Estimates, from a fitted model

For each compound: ML-estimated thermal conductivity [W/(m K)]; ML-estimated highest phonon frequency [cm⁻¹]; ML-estimated Vickers hardness [GPa]
SrMnSi2P4 (I-4) is 4.24 509 5.6
Y2Ti3CuO10 is 2.29 815 9
Si2.85C0.15N3.71O0.22 is 22.8 1188 24
SrAg2Se2 is 0.89 168 0.9
AgBi5Te8 (Fd-3m) is 0.70 140 1.0
Ag0.96K0.04Br is 0.59 105 0.13
Cd5Cu2Sb6 is 15.1 173 2.0
K9Fe6RhSe3S12 is 1.65 399 1.6